Surrogate-model predictions

* ZrGe(010) [Pnma] on a ScPtSb(110) [F-43m] substrate: ML-r2SCAN+rVV10 (remark: this method failed a lab check: work of separation) work of separation 2.05 J/m²
* P63/mmc NiAs(10-10) on P63/mcm Ta5N6(0001): ML-r2SCAN+rVV10 work of separation 2.34 J/m²
* VTc(110) [Pm-3m] on a WP2(010) [Cmc2_1] substrate: ML-r2SCAN+rVV10 work of separation 3.22 J/m²
* ZrSi2(010) [Cmcm] on a RuAl(100) [Pm-3m] substrate: ML-r2SCAN+rVV10 work of separation 6.49 J/m²
* Al(111) [Fm-3m] on a TaGe2(10-11) [P6_222] substrate: ML-r2SCAN+rVV10 work of separation 2.22 J/m²
* Fm-3m Th(110) on P4mm BaTiO3(110): ML-r2SCAN+rVV10 (remark: this method failed a lab check: work of separation) work of separation 2.24 J/m²
* ScPtSb(110) [F-43m] on an Ag2GeO3(011) [P2_12_12_1] substrate: ML-r2SCAN+rVV10 work of separation 2.26 J/m²
* Mo2GaC(10-10) [P6_3/mmc] on a CuSe2(101) [Pnnm] substrate: ML-r2SCAN+rVV10 work of separation 1.29 J/m²